These calculated values have been blurred a little, so none is exact.

Within approximate r2SCAN, the Gibbs free energy of grain boundary segregation for Rh with Nb in solid solution (650 K) comes to -0.39 eV.
For MgS/ZnSe on ZnS0.25Se0.75(001), the valence band discontinuity ΔE$_{v}$ (positive if higher in MgS) at the approximate HSE06+SOC level of theory is about -1.52 eV.
The entry for N$_\text{O}$–H$_\text{i}$ in rhombohedral AlLaO$_{3}$ (R-3c) records the approximate HSE06 metastable transition level ε(4+/3+) measured down from the CBM as about 4.1 eV.
Entry for interstitial silicon (Si$_\text{i}$) diffusion in polar orthorhombic HfO$_{2}$ (charge state +4): approximate r2SCAN diffusion barrier in the (0 1 0) plane (upper limit) = about 2.2 eV.
